Surrogate-model predictions

- In(001) deposited on ZnGeN$_2$(010): ML-estimated r2SCAN+rVV10 (remark: this method failed a lab check: work of separation) work of separation 1.49 J/m²
- RbDyO$_2$(10-14) deposited on TaRuSb(110): ML-estimated r2SCAN+rVV10 work of separation 1.29 J/m²
- ZrC(100) deposited on ScPt$_3$(100): ML-estimated r2SCAN+rVV10 work of separation 3.01 J/m²
- ScGe$_2$(010) deposited on BiAlO$_3$(11-20): ML-estimated r2SCAN+rVV10 (remark: this method failed a lab check: work of separation) work of separation 2.48 J/m²